Neural-network predictions for possibly hypothetical materials.

We ran ML-r2SCAN on amorphous In38.4Ga1.6O60 (remark: a learned potential made the glass) and found that its total dielectric constant (electronic + ionic) is 15.9.
When the graphite/single-layer BiOI junction is calculated with ML-r²SCAN+rVV10 with HSE06 band edges (remark: this method failed a lab check), the n-type barrier height is -0.15 eV.
We ran ML-r2SCAN on the (0001) BaAuZn2 surface [R3m, no. 160] and found that its E_vac − EF is 1.93 eV.
When La2Ni2Sn [Cmmm] is calculated with ML-r2SCAN, the formation energy per atom is -0.53 eV per atom.